formula & space group & theory & result \\
\hline
triclinic ZnAl$_2$Ti$_{10}$Y$_6$O$_{33}$ & P$\bar{1}$ & ML-hybrid DFT (HSE06) & clamped-ion dielectric permittivity ε(∞) 4.48 \\
monoclinic TiCu$_2$O$_3$ & C2/m & ML-hybrid DFT (HSE06) & clamped-ion dielectric permittivity ε(∞) 5.84 \\
Fr2Si4O9 & P63/m & ML-DFT (r2SCAN) & clamped-ion dielectric permittivity ε(∞) 2.87 \\
TlSiAuS3 & C2/m & ML-hybrid DFT (HSE06) & clamped-ion dielectric permittivity ε(∞) 5.81 \\
CeAg2UO2Te2 & P4mm & ML-DFT (r2SCAN) & clamped-ion dielectric permittivity ε(∞) 9.6 \\
BaSbAsO6 & P312 & ML-hybrid DFT (HSE06) & clamped-ion dielectric permittivity ε(∞) 3.15 \\
ScIn2P3O12 & P1 & ML-r2SCAN and r2SCAN+rVV10 & clamped-ion dielectric permittivity ε(∞) 2.99 \\
LaAlN2 & P3121 & ML-DFT (r2SCAN) & clamped-ion dielectric permittivity ε(∞) 6.09 \\
orthorhombic InAgLa$_2$Se$_5$ & Cmc2$_1$ & ML-r2SCAN and r2SCAN+rVV10 & clamped-ion dielectric permittivity ε(∞) 9.0 \\
monoclinic Al$_4$InCuSe$_8$ & C2 & ML-hybrid DFT (HSE06) & clamped-ion dielectric permittivity ε(∞) 5.95 \\
monoclinic Hf$_{12}$CaSr$_9$Ba$_3$O$_{37}$ & Cc & ML-DFT (r2SCAN) & clamped-ion dielectric permittivity ε(∞) 4.12 \\
monoclinic PdAg$_2$P$_2$O$_7$ & C2/c & ML-DFT (r2SCAN) & clamped-ion dielectric permittivity ε(∞) 3.69 \\
tetragonal MnLi$_6$O$_4$ & P$\bar{4}$2m & ML-r2SCAN+U and HSE06 & clamped-ion dielectric permittivity ε(∞) 2.98 \\
tetragonal Si$_3$Ge$_6$Se$_{14}$S & P4$_2$/m & ML-DFT (r2SCAN) & electronic dielectric permittivity ε$_{el}$ (r2SCAN meta-GGA) 5.32 \\
rhombohedral ordered Mg$_{0.5}$Cd$_{0.5}$O & R$\bar{3}$m & ML-DFT (r2SCAN) & clamped-ion dielectric permittivity ε(∞) 4.16 \\
rhombohedral NiSnMn$_2$O$_6$ & R$\bar{3}$ & ML-hybrid DFT (HSE06) & clamped-ion dielectric permittivity ε(∞) 5.45 \\
orthorhombic Be$_2$SrSi$_2$O$_7$ & Pmn2$_1$ & ML-DFT (r2SCAN) & clamped-ion dielectric permittivity ε(∞) 2.84 \\
rhombohedral YLaO$_3$ & R$\bar{3}$c & ML-hybrid DFT (HSE06) & clamped-ion dielectric permittivity ε(∞) 3.94 \\
monoclinic Cd$_3$P$_2$O$_8$ & P2$_1$/c & ML-HSE06, on the structure from r2SCAN & electronic contribution to the relative permittivity at the HSE06 level 2.96 \\
monoclinic Cr$_6$TeIrSeO$_{16}$ & C2/c & ML-r2SCAN and HSE06 & clamped-ion dielectric permittivity ε(∞) 5.53 \\
BaMnGa2O5 & P21/c & ML-hybrid DFT (HSE06) & clamped-ion dielectric permittivity ε(∞) 3.38 \\
cubic Ca$_2$SiO$_4$ & Fd$\bar{3}$m & ML-DFT (r2SCAN) & clamped-ion dielectric permittivity ε(∞) 3.19 \\
monoclinic Ca$_2$NaIO$_6$ & P2$_1$/c & ML-DFT (r2SCAN) & clamped-ion dielectric permittivity ε(∞) 3.18 \\
monoclinic Bi$_{15}$YO$_{24}$ & Pm & ML-DFT (r2SCAN) & electronic dielectric permittivity ε$_{el}$ (r2SCAN meta-GGA) 5.73 \\